Estimates, from a fitted model

Columns: ML-estimated Debye temperature θ_D [K]; ML-estimated volume per atom [Å³]; ML-estimated enthalpy of formation [eV/at.]; ML-estimated shear modulus [GPa]; ML-estimated bulk modulus [GPa]
SmCdIr4, 239 17.54 -0.38 71 207
AgCuNiCoPt, 282 13.25 -0.01 57 166
Ce₀.₂₄₆La₀.₅₇₄Mo₀.₁Al₁.₀₈, 269 24.2 -0.45 35.9 67
cubic AlCu₂Ni (No. 225), 377 11.97 -0.29 56 145
La₈Co₄B, 163 26.1 -0.19 15.2 40.5
NdCo₁.₇Ni₀.₀₁As₂, 307 16.94 -0.8 56 85
Dy₂SiAu₂, 242 21.0 -0.9 45.7 106
ScMgAu, 247 19.78 -0.66 30.4 86
Ta3V3Tc2P9, 495 14.29 -0.79 125 200
In₀.₆₆Pd₀.₂₇₁₈Co₀.₆₃₄₂Au₀.₄₃₄, 226 15.93 -0.17 41.9 140
cubic Mn₀.₀₆Cu₀.₉₄ (No. 225), 335 12.05 0.01 51 136
TbSbTe, 232 27.7 -1.3 36.1 67
Y2Fe7B3, 468 12.34 -0.31 82 155
LaNiBO, 394 13.83 -1.7 58 134
H₃Re₅ClO₂, 270 12.61 -0.48 48.8 114
Cs2Sn(AsS3)2, 175 28.9 -0.72 10.7 18.7
Pb₀.₃₈Sn₀.₈Se₀.₂Te₀.₆₂, 165 31.1 -0.30 17.9 36.7
Ni₃RuC₂, 453 9.73 0.02 93 244
YFe4Sb12, 308 22.1 -0.21 57 92
As1.7Ge0.3Rh, 376 17.17 -0.47 78 148
Sr₈Si₄₁.₂Ga₄.₈, 423 19.57 -0.21 44.9 77
Si2VS, 582 14.47 -0.60 84 126
Sr₈Ga₅.₀₉Si₄₀.₉₁, 423 19.59 -0.21 44.9 77
SrAs, 252 30.7 -1.2 24.5 45.8